Machine-learning estimates, not calculations

* cubic calcium fluoride, vacancy–Ba defect pair (v_F–Ba_Ca): ML-estimated hybrid DFT (HSE06) (remark: shallow levels aren't counted) (+/0) level relative to the valence band maximum 7.56 eV